Learned estimates of DFT results for possibly hypothetical materials (not first-principles results).

## CuTeF<sub>6</sub> (P-1, triclinic)
ML-HSEsol results
ΔE<sub>f</sub>: -1.9 eV per atom

## MgSc<sub>2</sub>S<sub>4</sub>(110) (Fd-3m) on Te<sub>2</sub>SO<sub>7</sub>(010) (Pmn2<sub>1</sub>)
ML-r2SCAN+rVV10 results
remark: this method failed a lab check
work of separation per unit area: 0.3 J/m^2

## GaSe monolayer supported on TiC(100)
ML-r2SCAN+rVV10 results
unrelaxed work of adhesion: 0.4 J/m^2

## CuMgOAs (P4/nmm, tetragonal)
ML-r²SCAN results
B<sub>0</sub>: 99 GPa